{"compound": "YTa2O5N", "space_group": "Pnma", "system": "(101) surface", "method": "ML-DFT-r2SCAN", "IP [eV]": 5.94}